# Approximate values from a learned model for possibly hypothetical materials (not calculations)

SO2 [P41212], Br on O's site, in the growth that favours it most | ML-r2SCAN with HSE06 band edges (remark: further charges may be stable) | formation energy for EF in the middle of the band gap: 2.19 eV
W2C(101) [Pbcn]/MoS2(0001) [P63/mmc] Schottky contact | ML-r2SCAN+rVV10 with HSE06 band edges (remark: this method failed a lab check) | Schottky barrier height for electrons: 0.61 eV
NdTeO3Br [P4/nmm, No. 129] | ML-r2SCAN+rVV10 | valence-band hole effective mass: 0.94 mₑ
alpha-MnGa2S4, (010) face, from the bulk band edges | ML-r2SCAN | ionization energy: 5.85 eV
Ti4InO5 [R-3m], (0001) surface | ML-r2SCAN | workfunction: 3.93 eV
In3S4 [C2/m] | ML-r2SCAN+rVV10 | modulus of rigidity: 22.5 GPa
Ca2MgMoO6 [P21/c, No. 14], Mg-on-Mo antisite, at the chemical potential limit most favorable to the defect | ML-r2SCAN with HSE06 band edges (remark: further charges may be stable) | formation energy for EF in the middle of the band gap: 5.23 eV
monolayer arsenene on Zr(0001) | ML-r2SCAN+rVV10 | unrelaxed work of separation W_sep: 4.05 J/m²